Machine-learning estimates (not calculations):

With ML-r²SCAN+rVV10, we obtain for rhombohedral As (0001) on fluorite-type PtIn2 (111) (remark: this method failed a lab check) a work of interfacial separation of 0.73 J/m2.
With ML-r²SCAN+rVV10, we obtain for Fm-3m Rh2P(110) on P-4m2 Ga2AsP(100) [zincblende (110)] (remark: this method failed a lab check) a work of interfacial separation of 2.33 J/m2.
Calculations on monoclinic LuNbO4 (110) on orthorhombic BaSi2O5 (100), lattice match 2 with ML-r²SCAN+rVV10 (remark: this method failed a lab check) yield a work of interfacial separation of 1.32 J/m2.
Calculations on Immm CsO(010) on Pnma Sn2S3(001) with ML-r²SCAN+rVV10 (remark: this method failed a lab check) yield a work of interfacial separation of 0.41 J/m2.